Surrogate-model predictions

the CuAl2 (110)/InP (111)A interface was studied in ML-predicted r²SCAN+rVV10 (remark: this method failed a lab check: work of separation), where its work of separation per unit area equals 1.69 J m⁻².

the Zr (0001)/PrH2 (110) interface was studied in ML-predicted r²SCAN+rVV10, where its work of separation per unit area equals 2.06 J m⁻².